Note: every value here is a machine-learned estimate of the named method's result; none was calculated or measured. Some random noise has been added.

Estimated pair binding energy (neutral charge states, negative if unbound) for the nearest-neighbour configuration of Nb occupying one Ge site and B substituting for Ge in SiGe, ordered as zinc blende (the real alloy is random) (ML-predicted HSE06): about 1.2 eV.
Estimated binding energy (energy released when two neutral defects form a neutral pair) for a complex of the B_i defect and one Sb atom in place of a host Te atom at nearest-neighbour separation in CdTe (ML-predicted HSE06): 2.0 eV.
The ML-predicted r2SCAN number for the bulk-to-interface transfer energy (dopant energy at the best interface site minus that in the semiconductor) of one H atom in an interstitial position where Pd2B meets Si(001) (remark: an idealized interface) is about -1.0 eV.
System: a complex of substitutional As on the Si site and one Au atom in place of a host Si atom at nearest-neighbour separation in SiGe; functional: ML-predicted HSE06; pair binding energy (energy of the isolated neutral defects minus that of the neutral pair): 0.96 eV.
Modelling the TiAl(101)-on-anti-rutile-type Ti2N(101) interface carrying Cr at 11.4 atoms per nm² (remark: this method has passed no lab check, and failed one on pairs that react) with ML-predicted r2SCAN+rVV10, one finds that the relaxed separation energy per unit area is 4.4 J/m2.
